Estimated by a model fitted to DFT

[surrogate r²SCAN+rVV10] film of trigonal PdTe2 (0001) on cubic YIr2 (111): work of separation W_sep = 2.4 J/m^2
[surrogate r²SCAN+rVV10] film of cubic TmTl (111) on cubic NdTe (100): work of separation W_sep = 1.24 J/m^2